In place of calculations or measurements, all entries below give a machine-learned model's estimate of what the named method would yield. Some random noise has been added.

For a film of TiN(001) on ThO2(110) with an amount of O equivalent to 1/2 ML at the interface (remark: this method failed a lab check: a work of adhesion's change between two substrates), the estimated r2SCAN+rVV10 work of adhesion (energy per area to part the interface into relaxed surfaces, leaving the impurity where the energy is lower) is 0.4 J m-2.
Based on estimated DFT-r2SCAN, the work of separation (relaxed, with the impurity staying on whichever surface gives the lower energy) for rutile-type TiO2(110) coated with Rh(001), with 6.5e14 B atoms per square centimetre at the boundary (remark: not checked against measurements) is estimated at 1.0 J m-2.
The table lists the estimated r2SCAN+rVV10 film-substrate work of separation (including relaxation, with the impurity remaining on the surface where it is more stable) for the In(101)/Ta-terminated tungsten carbide-type TaN(0001) interface after the addition of H at a dose of 1.3e15 cm^-2 (remark: this method has passed no lab check, and failed one on pairs that react) as 0.9 J m-2.
Within estimated DFT-r2SCAN, the interfacial work of separation (both surfaces relaxed, impurity retained by the one that binds it more strongly) for a film of Ta(110) on LiYF4(101) with 10.9 atoms of C per square nanometre at the interface (remark: not checked against measurements) comes to 0.7 J m-2.
For the Co(0001)/baddeleyite-type ZrO2(001) interface after the addition of S at a coverage of 1/4 ML (remark: not checked against measurements), the estimated DFT-r2SCAN relaxed film-substrate work of separation is 0.19 J m-2.
The short answer is that the estimated DFT-r2SCAN impurity-modified work of separation for the V(110)/Y2O3(110) interface with 8.8e14 N atoms per square centimetre (remark: not checked against measurements) is 1.4 J m-2.
With exchange and correlation described by estimated DFT-r2SCAN, the relaxed adhesion energy (work per area to split the interface, minimized over which surface keeps the impurity) for Pt(001) on SrMoO4(112) with N at an areal density of 4.6 nm^-2 trapped beneath the film (remark: not checked against measurements) is about 0.2 J m-2.
Property: interfacial work of separation; system: Mg(0001) on Sc2O3(110) with F at 1/2 monolayer coverage where the two meet (remark: this method failed a lab check: a work of adhesion's change between two substrates); estimated r2SCAN+rVV10 value: 1.0 J m-2.
In the estimated r2SCAN+rVV10 description of a layer of Au(111) on a substrate of TiN(001) with Cr at an areal density of 2.2 nm^-2 sandwiched between them (remark: this method has passed no lab check, and failed one on pairs that react), the interfacial work of separation is 2.1 J m-2.
For the Ag(111)/tetragonal zirconia-type HfO2(101) interface after the addition of C at a dose of 8.9e14 cm^-2 (remark: this method failed a lab check: a work of adhesion's change between two substrates), the relaxed separation work expected from estimated r2SCAN+rVV10 is 0.6 J m-2.
Question: For Cr(110)/NaF(001) with 0.20 ML of C between film and substrate (remark: not checked against measurements), what is the work of separation after relaxation in estimated DFT-r2SCAN? Answer: about 0.1 J m-2.
In the case of Pt(001) in contact with WO3(010) across an interface containing 9.0 atoms/nm² of C (remark: not checked against measurements), the relaxed work of separation (cost per unit area of detaching the film, with the impurity on the more favourable face) from estimated DFT-r2SCAN is about 0.16 J m-2.
Within the estimated DFT-r2SCAN approximation, the impurity-modified work of separation for Ag(001) bonded to Ti2N(101) with 10.5 atoms/nm² of Zr in between (remark: not checked against measurements) takes the value 2.7 J m-2.
With estimated DFT-r2SCAN, the film-substrate work of separation (including relaxation, with the impurity remaining on the surface where it is more stable) for Mo(110) on NbC(001) with an amount of C equivalent to 0.86 ML between them (remark: not checked against measurements) is about 1.52 J m-2.
If you need the interfacial work of separation for Cr(110) on WB(112) with 6.5e14 atoms/cm² of Cl where the two meet (remark: not checked against measurements), estimated DFT-r2SCAN gives about 0.0 J m-2.
For an interface holding 6.7e14 atoms/cm² of H between Ta(110) and C-terminated Ti3AlC(111) (remark: this method has passed no lab check, and failed one on pairs that react), estimated r2SCAN+rVV10 gives the work of separation after relaxation as 4.5 J m-2.
System: CuZn(110)/rock salt-type TaN(001) with Cl at a dose of 1.0e15 cm^-2 between film and substrate (remark: not checked against measurements); functional: estimated DFT-r2SCAN; relaxed adhesion energy (work per area to split the interface, minimized over which surface keeps the impurity): 0.7 J m-2.
For an interface holding 1 ML of O between Tl(0001) and MoSi2(001) (remark: not checked against measurements), the relaxed work of separation (cost per unit area of detaching the film, with the impurity on the more favourable face) at the estimated DFT-r2SCAN level of theory is 0.96 J m-2.
